# Approximate values from a learned model

Task: estimate the ML-r2SCAN+rVV10 with HSE06 band edges result for an orthorhombic InBr (010)/cubic BaSnO3 (110) stack.
Answer: VBO (InBr − BaSnO3) 2.8 eV

Q: What does ML-r²SCAN give for amorphous SiO2/HfO2 with a mixed-oxide dipole layer (50% Gd, 50% W, 3.6×10¹⁴ cations/cm²) (remark: a learned potential made the glass; this method failed a lab check; the HfO2 is largely crystalline)?
A: The V_th shift is -0.25 V.